Surrogate-model predictions for real and hypothetical materials (not first-principles results):

With ML-r2SCAN+rVV10 with HSE06 band edges, we obtain for the titanium dioxide (100) (P4₂/mnm)/cubic germanium telluride (111) heterojunction an electron barrier from the substrate into the film of -0.2 eV.
Calculations on the tricalcium tungstate (010)/GeAsSe(001) heterojunction with ML-r2SCAN+rVV10 with HSE06 band edges yield an electron barrier from the substrate into the film of 1.0 eV.
Calculations on Fd-3m C(100) on Pnma GeSe(100) with ML-r2SCAN+rVV10 with HSE06 band edges yield an electron barrier from the substrate into the film of 3.5 eV.
Calculations on the SrTiN₂(001)/dicalcium silicate (100) heterojunction with ML-r2SCAN+rVV10 with HSE06 band edges yield an electron barrier from the substrate into the film of -1.2 eV.
With ML-r2SCAN+rVV10 with HSE06 band edges, we obtain for the KAs(001)/Sr₃Ti₂O₇(001) heterojunction an electron barrier from the substrate into the film of 0.3 eV.
With ML-r2SCAN+rVV10 with HSE06 band edges, we obtain for R-3c AlF3(01-12) on F-43m InSb(110) an electron barrier from the substrate into the film of 2.9 eV.
Calculations on the cadmium telluride (100)/Rb₂P₃(111) heterojunction with ML-r2SCAN+rVV10 with HSE06 band edges yield an electron barrier from the substrate into the film of -0.7 eV.
With ML-r2SCAN+rVV10 with HSE06 band edges, we obtain for Pnnm CaCl2(100) on Fm-3m Ar(111), fit 2 an electron barrier from the substrate into the film of -1.4 eV.
With ML-r2SCAN+rVV10 with HSE06 band edges, we obtain for P63/mmc InSe(0001) on F-43m ZnSe(110) an electron barrier from the substrate into the film of -0.8 eV.
With ML-r2SCAN+rVV10 with HSE06 band edges, we obtain for the tin(IV) fluoride (001)/copper indium sulfide (101) heterojunction an electron barrier from the substrate into the film of -0.5 eV.
With ML-r2SCAN+rVV10 with HSE06 band edges, we obtain for the aluminum phosphide (110)/ScAlN₂(010) [wurtzite (10-10)] heterojunction, coincidence cell 2 an electron barrier from the substrate into the film of -0.9 eV.
Calculations on the boron carbide (010)/PdP₂O₆(210) heterojunction with ML-r2SCAN+rVV10 with HSE06 band edges yield an electron barrier from the substrate into the film of 0.5 eV.
With ML-r2SCAN+rVV10 with HSE06 band edges, we obtain for F-43m AlP(110) on Pm-3m BaSnO3(110) an electron barrier from the substrate into the film of 2.1 eV.
Calculations on the strontium selenide (100)/ruthenium diarsenide (001) heterojunction, coincidence cell 2 with ML-r2SCAN+rVV10 with HSE06 band edges yield an electron barrier from the substrate into the film of 0.7 eV.
Calculations on the aluminum nitride (0001)B/indium monoselenide (0001) (P6̄m2) heterojunction with ML-r2SCAN+rVV10 with HSE06 band edges yield an electron barrier from the substrate into the film of 4.0 eV.
Calculations on the gallium arsenide (100)/cubic zinc sulfide (111)A heterojunction with ML-r2SCAN+rVV10 with HSE06 band edges yield an electron barrier from the substrate into the film of -0.6 eV.
With ML-r2SCAN+rVV10 with HSE06 band edges, we obtain for the boron arsenide (110)/potassium fluoride (100) heterojunction an electron barrier from the substrate into the film of -4.2 eV.
Calculations on Fm-3m PbSe(111) on Fd-3m Ge(100) with ML-r2SCAN+rVV10 with HSE06 band edges yield an electron barrier from the substrate into the film of -0.8 eV.
With ML-r2SCAN+rVV10 with HSE06 band edges, we obtain for the silver chloride (100)/calcium oxide (100) heterojunction an electron barrier from the substrate into the film of -2.5 eV.
With ML-r2SCAN+rVV10 with HSE06 band edges, we obtain for the zinc hexafluorostannate (011̄2)/Ca₄P₂O(001) heterojunction an electron barrier from the substrate into the film of -1.4 eV.
Calculations on the Rb₂PtC₂(101̄0)/SrIn₂P₂(0001) heterojunction with ML-r2SCAN+rVV10 with HSE06 band edges yield an electron barrier from the substrate into the film of 0.3 eV.
Calculations on the barium sulfide (100)/trigonal silica(101̄0) heterojunction with ML-r2SCAN+rVV10 with HSE06 band edges yield an electron barrier from the substrate into the film of -2.1 eV.
Calculations on the gallium(II) sulfide (0001)/silicon(110) heterojunction, coincidence cell 3 with ML-r2SCAN+rVV10 with HSE06 band edges yield an electron barrier from the substrate into the film of 0.5 eV.
With ML-r2SCAN+rVV10 with HSE06 band edges, we obtain for P63/mmc YSF(0001) on Fm-3m LiBr(110) an electron barrier from the substrate into the film of -2.1 eV.
With ML-r2SCAN+rVV10 with HSE06 band edges, we obtain for the lead sulfide (100)/CaZn₂As₂(0001) heterojunction an electron barrier from the substrate into the film of -1.3 eV.
With ML-r2SCAN+rVV10 with HSE06 band edges, we obtain for the hafnium disulfide (0001)/sodium chloride (100) heterojunction an electron barrier from the substrate into the film of -4.1 eV.
Calculations on the Ca₄P₂O(001)/CZTS(001) heterojunction with ML-r2SCAN+rVV10 with HSE06 band edges yield an electron barrier from the substrate into the film of 1.0 eV.
With ML-r2SCAN+rVV10 with HSE06 band edges, we obtain for P-4m2 HgCdTe2(100) [zincblende (110)] on P-3m1 CaCd2As2(10-11) an electron barrier from the substrate into the film of -1.0 eV.
Calculations on the BST50(100) [perovskite (110)]/aluminum arsenide (110) heterojunction with ML-r2SCAN+rVV10 with HSE06 band edges yield an electron barrier from the substrate into the film of -1.8 eV.
Calculations on the barium fluoride (111)/thorium dioxide (111) heterojunction with ML-r2SCAN+rVV10 with HSE06 band edges yield an electron barrier from the substrate into the film of 0.0 eV.
With ML-r2SCAN+rVV10 with HSE06 band edges, we obtain for the lanthanum oxysulfide (0001)/cesium fluoride (110) heterojunction, coincidence cell 3 an electron barrier from the substrate into the film of -0.2 eV.
With ML-r2SCAN+rVV10 with HSE06 band edges, we obtain for the orthorhombic cesium lead bromide (010)/barium orthostannate (001) heterojunction an electron barrier from the substrate into the film of -1.1 eV.